Approximate values: calculated results with some random noise added.

When a carbon–molybdenum defect pair (C_{O}–Mo_{In}) in bixbyite indium oxide (Ia3̄) (remark: a level of C_O–Mo_In may be missing) is treated with approximate r2SCAN, the metastable transition level (4+/3+) above Ev is about 0.16 eV.
Evaluating the metastable acceptor level (0/1-) above Ev for interstitial H next to interstitial O in monoclinic ZrO2 (P21/c) with approximate r2SCAN gives about 0.4 eV.
Estimated metastable double acceptor level (1-/2-) above Ev for a nitrogen–silicon defect pair (N_{O}–Si_{Sc}) in cubic scandium oxide (approximate r2SCAN): 4.37 eV.
If you need the metastable transition level (4+/3+) above Ev for C on O's site next to Mg on Hf's site in HfZrO4 (Pc, an ordered alloy) (remark: the host may rearrange around C_O–Mg_Hf(+4); C_O–Mg_Hf(+4) may not be converged), approximate r2SCAN gives 2.56 eV.
This section concerns an aluminum–vacancy defect pair (Al_{Zn}–V_{Se}) in cubic zinc selenide, whose metastable triple donor level (3+/2+) above Ev in approximate r2SCAN is 0.44 eV.
If you need the metastable triple acceptor level (2-/3-) above Ev for the silicon vacancy in zircon-type hafnium silicate (remark: v_Si can rearrange into a lower defect), approximate PBE0 gives about 3.25 eV.
The table lists the approximate HSE06 metastable triple donor level (3+/2+) above Ev for an oxygen divacancy (V_{O}–V_{O}) in tetragonal rutile tin dioxide as 0.34 eV.
